Surrogate-model predictions

Within estimated r²SCAN+rVV10, cubic CaS (100) on top of chalcopyrite-type CuPN2 (101) is found to have a work of separation (WoS) of 1.29 J/m2.
Pnma GeSe(100) on F-43m CdTe(110) was studied in estimated r²SCAN+rVV10, where its work of separation (WoS) equals 0.26 J/m2.
trigonal Ni2In3 (0001) on top of cubic Ba2MgWO6 (111) was studied in estimated r²SCAN+rVV10 (remark: this method failed a lab check: work of separation), where its work of separation (WoS) equals 0.97 J/m2.
cubic ZrMo2 (110) on top of cubic Si (110) was studied in estimated r²SCAN+rVV10 (remark: this method failed a lab check: work of separation), where its work of separation (WoS) equals 4.53 J/m2.
Within estimated r²SCAN+rVV10, P63mc AlN(10-10) on P4/nmm TmOI(001) is found to have a work of separation (WoS) of 0.33 J/m2.
face-centered cubic Au (111) on top of tetragonal BPO4 (100) was studied in estimated r²SCAN+rVV10 (remark: this method failed a lab check: work of separation), where its work of separation (WoS) equals 0.31 J/m2.
Within estimated r²SCAN+rVV10, P-3m1 CaMg2N2(10-11) on P4/mmm K2PdCl4(001) is found to have a work of separation (WoS) of 0.58 J/m2.
orthorhombic NiSi (011) on top of monoclinic BiVO4 (11-1) was studied in estimated r²SCAN+rVV10 (remark: this method failed a lab check: work of separation), where its work of separation (WoS) equals 1.56 J/m2.
Within estimated r²SCAN+rVV10, tetragonal SrNb4O6 (001) on top of α-GaGeTe (0001) (remark: this method failed a lab check: work of separation) is found to have a work of separation (WoS) of 0.71 J/m2.
Within estimated r²SCAN+rVV10, cubic GaAs (110) on top of cubic KMgF3 (100) is found to have a work of separation (WoS) of 0.33 J/m2.
Within estimated r²SCAN+rVV10, cubic TiRu (110) on top of cubic CdSe (111)A (remark: this method failed a lab check: work of separation) is found to have a work of separation (WoS) of 1.85 J/m2.
Within estimated r²SCAN+rVV10, cubic CdTe (100) on top of cubic RuSi (100) is found to have a work of separation (WoS) of 1.23 J/m2.
Within estimated r²SCAN+rVV10, Fm-3m HgF2(111) on I-42m Ag2BaGeS4(100) is found to have a work of separation (WoS) of 1.26 J/m2.
C15 PrPt2 (110) on top of bixbyite Gd2O3 (110) was studied in estimated r²SCAN+rVV10 (remark: this method failed a lab check: work of separation), where its work of separation (WoS) equals 1.93 J/m2.
Within estimated r²SCAN+rVV10, rhombohedral NaLuS2 (10-14) on top of hexagonal MgTe (11-20) is found to have a work of separation (WoS) of 0.41 J/m2.
Within estimated r²SCAN+rVV10, orthorhombic AlInN2 (100) [wurtzite (11-20)] on top of t-HfO2 (001) is found to have a work of separation (WoS) of 2.11 J/m2.
orthorhombic WP2 (010) on top of face-centered cubic Rh (110) was studied in estimated r²SCAN+rVV10, where its work of separation (WoS) equals 4.05 J/m2.
the aluminium diboride-structured YB2 (10−11)–Rh (001) interface was studied in estimated r²SCAN+rVV10 (remark: this method has passed no lab check, and failed one on pairs that react), where its interfacial cleavage energy equals 4.44 J/m2.
Pm-3m NbRh3(110) on P63/mmc MnBi(10-10) was studied in estimated r²SCAN+rVV10, where its work of separation (WoS) equals 2.99 J/m2.
Within estimated r²SCAN+rVV10, body-centered cubic Ta (100) on top of hexagonal Tm (0001) is found to have a work of separation (WoS) of 3.34 J/m2.
Within estimated r²SCAN+rVV10, P42/mnm MgSb2O6(100) on Pn-3m Ag2O(110) is found to have a work of separation (WoS) of 0.85 J/m2.
Within estimated r²SCAN+rVV10, monoclinic NbAs2 (10-1) on top of orthorhombic HfSi2 (021) is found to have a work of separation (WoS) of 1.62 J/m2.
Within estimated r²SCAN+rVV10, P63/mmc NbSe2(0001) on Pnma IrGe(001) is found to have a work of separation (WoS) of 1.06 J/m2.
Within estimated r²SCAN+rVV10, hexagonal Cr2AlC (0001) on top of body-centered cubic Li (111) is found to have a work of separation (WoS) of 2.36 J/m2.
cubic CoSi (110) on top of cubic LaPt2 (110) was studied in estimated r²SCAN+rVV10, where its work of separation (WoS) equals 3.17 J/m2.
Within estimated r²SCAN+rVV10, Fm-3m Co2FeAl(100) on I4/mmm TiH2(101) is found to have a work of separation (WoS) of 3.74 J/m2.
Within estimated r²SCAN+rVV10, β-Ta2N (0001) on top of matlockite-type BaHCl (001) (remark: this method failed a lab check: work of separation) is found to have a work of separation (WoS) of 0.73 J/m2.
I4/mmm Sr4As2O(101) on F-43m CdTe(100) was studied in estimated r²SCAN+rVV10, where its work of separation (WoS) equals 0.86 J/m2.
Pm-3m HoHg(111) on R-3c CaCO3(0001) was studied in estimated r²SCAN+rVV10 (remark: this method failed a lab check: work of separation), where its work of separation (WoS) equals 1.48 J/m2.
Within estimated r²SCAN+rVV10, trigonal Ta2C (10-10) on top of hexagonal Ti (10-10) is found to have a work of separation (WoS) of 6.65 J/m2.
the orthorhombic perovskite-structured LaGaO3 (120)–NiAl (110) interface was studied in estimated r²SCAN+rVV10 (remark: this method failed a lab check: a work of adhesion's change between two substrates), where its interfacial cleavage energy equals 0.99 J/m2.
CaCu5-type ThIr5 (0001) on top of rhombohedral InF3 (0001) was studied in estimated r²SCAN+rVV10 (remark: this method failed a lab check: work of separation), where its work of separation (WoS) equals 1.78 J/m2.